Approximate values from a learned model for materials that may not exist:

* ZnSb2F12 in P-1: ML-r²SCAN+rVV10 DOS effective mass md* of the conduction band 0.7 m0